# ML estimates for materials that may not exist (not simulated directly)

ML-r²SCAN run on platinum titanium selenide (PtTi₃Se₆) in No. 148 finished: enthalpy of formation = -1.11 eV atom⁻¹
ML-r²SCAN run on Si₀.₅₃Ta₀.₂₉Al₀.₁₈O₁.₆₂N₀.₂₉ glass (remark: a learned potential made the glass) finished: estimated bandgap energy with band tails included = 2.90 eV
ML-r²SCAN run on Be in Al at 650 K finished: GB segregation free energy = -0.37 eV
ML-HSE06 with spin–orbit coupling run on Al₀.₀₆₂₅Ga₀.₉₃₇₅As₀.₆₂₅P₀.₃₇₅/Ga₀.₃₇₅In₀.₆₂₅P heterojunction on In₀.₁₈₇₅Al₀.₈₁₂₅As(001) (remark: this method failed a lab check) finished: valence band offset Ev(Al₀.₀₆₂₅Ga₀.₉₃₇₅As₀.₆₂₅P₀.₃₇₅) − Ev(In₀.₆₂₅Ga₀.₃₇₅P) = 0.37 eV
ML-r²SCAN run on MgRu intermetallic in No. 15 finished: shear modulus G = 54 GPa
ML-DD-RSH-CAM run on Si₇B₂Se₁₇ in No. 2, substitutional zirconium on the selenium site (remark: further charges may be stable) finished: ε(+/0) − Ev = 1.84 eV
ML-r2SCAN+rVV10 run on C₉H₁₁ClS₅ in No. 4 finished: effective mass (holes) = 9.1 m0
ML-r2SCAN+rVV10 with HSE06 band edges run on Fm-3m Cs2PbCl6(111) on P2/c InTaO4(010) finished: valence band offset Ev(Cs₂PbCl₆) − Ev(InTaO₄) = -0.77 eV
ML-r2SCAN+rVV10 with HSE06 band edges run on rhombohedral KErTe₂(0001)/post-perovskite CaPtO₃(001) (remark: 4f levels left out) finished: valence band offset Ev(KErTe₂) − Ev(CaPtO₃) = 1.30 eV
an ML model of the study of a defect (r2SCAN+rVV10, against HSE06's band edges) run on NbS₂Br₂ in No. 12, hydrogen in an interstitial position (remark: further charges may be stable) finished: defect formation energy at mid-gap under the most favorable growth conditions = 1.49 eV
an ML model of a dielectric-dependent hybrid with spin–orbit coupling run on Ca₀.₅Pb₀.₅Zr₀.₂₅Hf₀.₇₅O₃/LaSc₀.₅Ga₀.₅O₃ heterojunction on LaInO₃(001) (remark: this method failed a lab check) finished: conduction band offset Ec(LaGa₀.₅Sc₀.₅O₃) − Ec(Ca₀.₅Pb₀.₅Zr₀.₂₅Hf₀.₇₅O₃) = 0.86 eV
ML-r2SCAN+rVV10 with HSE06 band edges run on Co(0001)/CaWO₄(001) finished: n-type SBH = 1.36 eV